Machine-learning estimates, not calculations

| crystal | method | remark | work of separation [J/m²] |
|---|---|---|---|
| Fm-3m Al(100) on P4mm PbTiO3(100) | ML-estimated r2SCAN+rVV10 | this method failed a lab check: work of separation | 1.61 |